intermetallic AlAu2 (space group I4/mcm), V(Al)[0], aluminum-rich environment by ML-DFT-r2SCAN -> E_form 0.79 eV
Mg9V2O12 (space group C2/m) by ML-r2SCAN+U -> incompressibility 166 GPa
Sb (0001)–1L WSSe (Se side down) interface by ML-r2SCAN+rVV10 with HSE06 band edges (remark: this method failed a lab check) -> Schottky barrier to the conduction band 0.78 eV
monolayer MoTe2 on Sb(0001) by ML-r2SCAN+rVV10 -> unrelaxed W_sep 0.27 J/m²
intermetallic La5Mg3 (space group I-4m2), (105)-oriented surface by ML-r2SCAN+rVV10 -> surface energy per unit area 0.92 J/m²
C10H11N3O5 (space group P-1) by ML-r2SCAN+rVV10 -> average electron effective mass 7.8 m_e
BaY2TiO6 (barium yttrium titanium oxide) (space group Cmc21), one yttrium and one titanium atom with their lattice sites swapped, charge: 0 by ML-DFT-r2SCAN -> swap energy ΔE_swap for two nearby atoms 2.05 eV
Ba3SrSe4S9O3 (space group Pnma) by ML-r2SCAN and r2SCAN+rVV10 -> optical permittivity ε_opt 4.88